Values estimated by a neural network (not first-principles results)

| Compound | Symmetry | Theory | K [GPa] |
|---|---|---|---|
| tetragonal Sr2Ir3Ga4Al | No. 115 | ML-DFT-r2SCAN | 107 |
| triclinic C13H18N4S | No. 2 | ML-r²SCAN+rVV10 | 11 |
| ScRh6In5 | Cmmm | ML-DFT-r2SCAN | 169 |
| hexagonal In2Si17 | No. 194 | ML-DFT-r2SCAN | 82 |
| triclinic SrTe2O4 | No. 2 | ML-DFT-r2SCAN | 30 |
| rhombohedral Mn2Zr2C3O | No. 166 | ML-DFT-r2SCAN | 206 |
| orthorhombic Ga2CuSi4Pt3 | No. 65 | ML-DFT-r2SCAN | 149 |
| orthorhombic ZrScGa2Pd3Pt | No. 26 | ML-DFT-r2SCAN | 152 |
| monoclinic C12H18BrNO3 | No. 4 | ML-r²SCAN+rVV10 | 11 |
| Zn6Mo8IrRh | P4/mmm | ML-DFT-r2SCAN | 212 |
| monoclinic K12Na4Mo7SeO32 | No. 15 | ML-DFT-r2SCAN | 38 |
| rhombohedral Na4HgP2 | No. 166 | ML-r²SCAN+rVV10 | 26 |
| tetragonal ScPdPt2 | No. 123 | ML-DFT-r2SCAN | 198 |
| orthorhombic GaRh5Ta6 | No. 63 | ML-DFT-r2SCAN | 245 |
| tetragonal SrLaZn | No. 107 | ML-DFT-r2SCAN | 27 |
| tetragonal ordered SrIn0.5Al0.5 | No. 123 | ML-DFT-r2SCAN | 31 |
| orthorhombic CaCu2B2 | No. 70 | ML-DFT-r2SCAN | 115 |
| trigonal Sc4InAu2Zn | No. 164 | ML-DFT-r2SCAN | 94 |
| tetragonal La5Zn3Ge10Pd5Au2 | No. 119 | ML-DFT-r2SCAN | 103 |
| C12H16Cl5N2Sb | P-1 | ML-r²SCAN+rVV10 | 15 |
| rhombohedral Ba3Pd7Au2 | No. 166 | ML-DFT-r2SCAN | 92 |
| rhombohedral Ti3Sc4 | No. 148 | ML-DFT-r2SCAN | 70 |
| tetragonal ZnTeO4 | No. 82 | ML-DFT-r2SCAN | 9 |
| tetragonal Mg3Ni4Bi | No. 139 | ML-DFT-r2SCAN | 98 |
| hexagonal Ba2PtIn2As3 | No. 187 | ML-r²SCAN+rVV10 | 57 |
| ZrSc2Zn2Pd | P63/mmc | ML-DFT-r2SCAN | 94 |
| V2NiZn3 | Cmmm | ML-DFT-r2SCAN | 135 |
| monoclinic Y4CuSb3Te4 | No. 6 | ML-r²SCAN+rVV10 | 61 |
| hexagonal Ti6BAl2 | No. 189 | ML-DFT-r2SCAN | 126 |
| Na4Sb3Ge3O12(LaH4) | P-43n | ML-DFT-r2SCAN | 44 |
| hexagonal LiSrAsO4 | No. 173 | ML-DFT-r2SCAN | 67 |
| Ga4Ag3Sn | P4/mmm | ML-DFT-r2SCAN | 72 |